Provenance: each value below was estimated by a machine-learned model emulating the named method, and none was calculated or measured. Some random noise has been added.

Our ML-HSE estimate of the binding energy (positive if they attract) (between neutral defects) for interstitial Cu next to interstitial Nb in HfO2 (Pca21) is about 0.3 eV.
The ML-HSE value of the binding energy Eb (neutral pair from neutral constituents, energy cost of separating the pair) for the vacancy–Cu complex (VHf–CuZr) in HZO (Pc, ordered mixed crystal) is 0.12 eV.
Using ML-HSE, we find that the binding energy E_b for neutral pair from neutral constituents (positive = bound) for F on O's site next to interstitial Mo in hexagonal La2O3 (P-3m1) is 0.5 eV.
With ML-HSE, the binding energy (positive if they attract) (between neutral defects) for Te on F's site next to interstitial Mn in CaF2 (Fm-3m) is 5.6 eV.
Evaluating the binding energy of the complex (neutral defects, positive means attraction) for a vacancy on the oxygen sublattice complexed with a bismuth-on-strontium substitution in antiferrodistortive STO with ML-HSE gives 0.4 eV.
What does ML-HSE give for the binding energy (positive if they attract) (between neutral defects) of the (F_O + Cu_i) complex in anatase (titanium dioxide)? 0.55 eV.
Within the ML-HSE approximation, the association energy for neutral defects (positive = bound) for interstitial Au next to interstitial Li in zinc-blende ZnSe (F-43m) takes the value 1.91 eV.
Based on ML-HSE, the E_b (neutral pair from neutral constituents, positive means attraction) for a ruthenium–boron defect pair (Ru(i)–B(i)) in ceria (ceric oxide) is estimated at 0.1 eV.
For a Ta–Zn defect pair (TaSi–ZnSi) in β-Si3N4 (P63/m), the ML-HSE binding energy (positive if they attract) (between neutral defects) is 4.52 eV.
The entry for the Zn_Ti–As_O pair in anatase titania (I4_1/amd, tetragonal) records the ML-HSE binding energy (positive if they attract) (between neutral defects) as 1.8 eV.
The table lists the ML-HSE complex binding energy (> 0 is attractive) for neutral defects for a nearest-neighbor $\mathrm{C_{i}}$–$\mathrm{Ga_{Si}}$ pair in alpha-quartz silica (P3$_2$21) as 2.3 eV.
Turning to the Ag_Ga–Ti_Ga center in zincblende GaAs (F-43m, No. 216), the ML-HSE binding energy (positive if they attract) (between neutral defects) amounts to 1.5 eV.
If you need the binding energy for neutral defects (positive = bound) for S on the O site complexed with vanadium on the La site in rhombohedral LaAlO$_{3}$ (R-3c), ML-HSE gives 1.03 eV.
If ML-HSE is used for W on Sr's site next to interstitial Cr in tetragonal SrTiO3 (I4/mcm), the resulting binding energy of the complex (energy released on pairing) for neutral pair from neutral constituents is 3.8 eV.
Using ML-HSE, we find that the E_bind for neutral defects (energy cost of separating the pair) for the Te_P-Co_i associate in GaP (gallium(III) phosphide) is 0.4 eV.
The pairing energy (neutral pair from neutral constituents, energy cost of separating the pair) that ML-HSE assigns to the Si_O–Si_O center in antiferrodistortive strontium titanate is 0.6 eV.
[ML-HSE] The binding energy (positive if they attract) (between neutral defects) for As substituting for Ge adjacent to a Cu interstitial defect in rutile GeO2 (P42/mnm, tetragonal) is 0.3 eV.
Property: binding energy; system: an extra oxygen atom on the monolayer captured by a vacant Mo site in 1L-MoSe2 (remark: all defects neutral); ML-HSE value: about 1.6 eV.
